Machine-learning estimates, not calculations

estimated HSE06 predicts that molybdenum replacing a gallium atom next to substitutional tin on the gallium sublattice in β-Ga2O3 (remark: shallow levels aren't counted) has a CBM-referenced depth of ε(+2/+1) of 1.38 eV.
estimated HSE06 predicts that the Mn_Ti-Li_i pair in anatase TiO2 (remark: shallow levels aren't counted) has a ε(+3/+2) measured down from the conduction band edge of 2.87 eV.
surrogate HSE06 gives Be on Hf's site next to a vacancy of Hf in monoclinic HfO2 (remark: shallow levels aren't counted) a CBM-referenced depth of ε(-1/-2) of 3.97 eV.
surrogate HSE06 gives a complex of Be replacing a Ga atom and a W_Ga substitution in zinc-blende GaSb (remark: shallow levels aren't counted) a 0/-1 thermodynamic level below the CBM of 0.06 eV.
ML-predicted HSE06 hybrid DFT predicts that a pair made of a substitutional boron atom and a vanadium interstitial defect in diamond cubic silicon (remark: shallow levels aren't counted) has a transition level ε(0/+) measured down from the CBM of 0.31 eV.